# Learned estimates of DFT results for real and hypothetical materials (not calculations)

ML-r²SCAN run on YAgOSe in P4/nmm finished: r²SCAN bandgap excluding SOC = 1.46 eV
ML-r²SCAN run on orthorhombic strontium copper gallium sulfide (Sr5CuGa6S15) in Ama2 finished: r²SCAN bandgap excluding SOC = 0.69 eV